| crystal | symmetry | method | luminous transmittance T_lum for a 10 nm thin film [%] |
|---|---|---|---|
| CuPdRhTi | Pmmm, #47 | ML-DFT (r2SCAN) | 7.71 |
| ZnRhSc2 | P4/mmm, #123 | ML-DFT (r2SCAN) | 40.9 |
| Ti6ZrY | P4/mmm, #123 | ML-DFT (r2SCAN) | 23.8 |
| ScZnPtSb2 | I-4m2 | ML-DFT (r2SCAN) | 22.8 |
| Ag2Cu3Ta2 | Amm2, #38 | ML-DFT (r2SCAN) | 23.5 |
| Zn5MgY6 | Cmmm, #65 | ML-DFT (r2SCAN) | 26.4 |
| Au2CuZn12Ti5Sc10 | P4/mmm, #123 | ML-DFT (r2SCAN) | 27.3 |
| IrMnGe2 | C2/m, #12 | ML-DFT (r2SCAN) | 24.4 |
| La6ScRh2 | Amm2 | ML-DFT (r2SCAN) | 24.9 |
| Rh2ScSr3 | Cmmm, #65 | ML-DFT (r2SCAN) | 36.4 |
| YNiIn4 | Cmcm | ML-DFT (r2SCAN) | 16.6 |
| Al16Mg8TeP6Se | Fmmm, #69 | ML-r²SCAN+rVV10 | 18.8 |
| HfZnIn2 | P4/mmm | ML-DFT (r2SCAN) | 13.4 |
| Y5BTe4 | I4, #79 | ML-r²SCAN+rVV10 | 54.6 |
| Ga4Ag4Cu | I4/mmm, #139 | ML-DFT (r2SCAN) | 17.5 |
| LaMn2Ga2B | P4/mmm | ML-DFT (r2SCAN) | 25.5 |
| La4Cu | I4/m | ML-DFT (r2SCAN) | 21.0 |
| LiGa | Fd-3m | ML-DFT (r2SCAN) | 11.2 |
| Pd6Cu3Fe3ZnAl3 | Pmm2, #25 | ML-DFT (r2SCAN) | 28.1 |
| W4Pt3Sn3Ni2 | Pm-3m, #221 | ML-DFT (r2SCAN) | 18.0 |
| TiRhPtCu | Pmmm | ML-DFT (r2SCAN) | 7.59 |
| Pd3Y2Rh | P4/mmm, #123 | ML-DFT (r2SCAN) | 27.6 |
| Ga7Mo5Tb | P-6m2, #187 | ML-DFT (r2SCAN) | 21.6 |
| Ag16In4Zn3 | I4/mmm, #139 | ML-DFT (r2SCAN) | 32.4 |
| Ni5CuGa4 | C2 | ML-DFT (r2SCAN) | 35.9 |
| Ru9Ni9Fe2Cr4 | P4/mmm, #123 | ML-DFT (r2SCAN) | 11.2 |
| Pt16Ir2Sn15Sc12 | Ibam, #72 | ML-DFT (r2SCAN) | 24.6 |
| BeZr5As3 | P6_3/mcm, #193 | ML-DFT (r2SCAN) | 24.2 |
| Ru4Ag2CaSi4 | Immm, #71 | ML-DFT (r2SCAN) | 28.7 |
| Bi7Os3 | Im-3m, #229 | ML-DFT (r2SCAN) | 16.9 |
| Ga4CuFeY2 | Amm2, #38 | ML-DFT (r2SCAN) | 23.2 |
| Pt8Mg8Y3Ca3 | P2_1/m, #11 | ML-DFT (r2SCAN) | 33.9 |